Learned estimates of DFT results for possibly hypothetical materials (not simulated directly):

## Au3Rb2Cs (space group P4/mmm)
ML-r²SCAN results
electron effective mass: 0.258 electron masses

## La9Sr6Ba2B3Sb5 (space group P31m)
ML-r2SCAN+rVV10, from the Fermi surface results
mean plasma frequency: 1.22 eV

## CsGd2CuTe4 (space group C2/m)
ML-r2SCAN+rVV10 results
mean lattice thermal conductivity with one isotope of each element at 300 K by the Boltzmann equation in r2SCAN: 1.37 W/(m K)

## PbCe2At2 (01-11) surface (space group P-3m1)
ML-r2SCAN+rVV10 results
surface energy: 0.37 J/m²

## β-Al0.25In0.25Ga1.5O3/β-Ga1.75In0.25O3 heterojunction on a (−201) β-Al0.5In0.25Ga1.25O3 substrate
an ML model of a dielectric-dependent hybrid+SOC results
remark: this method failed a lab check
electron barrier from the first layer into the second: -0.14 eV

## WTeO6 (space group P21/c)
ML-r²SCAN results
electronic permittivity: 5.21

## AlGeSe3 (space group P-1)
ML-r²SCAN results
electronic permittivity by r2SCAN: 6.40

## ZnYCrS4 (space group R3)
ML-r²SCAN results
hole mass: 1.67 m_e

## Sn6Ni4Pt (space group I-42m), single Pt ↔ Sn site swap, charge: 0
ML-r²SCAN results
energy to exchange two nearby atoms: 1.85 eV

## Al12Si2Ag4Sn3S27 (space group Ccc2)
ML-r2SCAN and r2SCAN+rVV10 results
electronic permittivity: 5.47

## ordered NaAl0.5In0.5GeSe4 (001) surface (space group C2/c)
ML-r²SCAN results
surface energy: 0.22 J/m²

## Au6SrP (space group R-3m)
ML-r²SCAN results
plasma frequency: 4.31 eV

## Ga(010) on B-ended Mo2B(001) (CuAl2 structure)
ML-r2SCAN+rVV10 results
remark: this method failed a lab check
work of separation: 2.68 J/m²

## BaMg3(GeO3)4 (space group C2)
ML-r²SCAN results
remark: without LO-TO splitting
highest zone-center phonon: 859 cm⁻¹

## CaFe2O4-type SrY2O4 (001) covered by cubic InAs (111)B
ML-r2SCAN+rVV10 with HSE06 band edges results
valence offset (film less substrate): 2.54 eV

## BaRb2Br4 (space group I-42d)
ML-r2SCAN+rVV10 results
hole mass: 4.3 m_e